Surrogate-model predictions

1. cubic FeCo(110) on a cubic ZnAl₂S₄(110) substrate: estimated r²SCAN+rVV10 (remark: this method failed a lab check: work of separation) work of separation 1.54 J/m²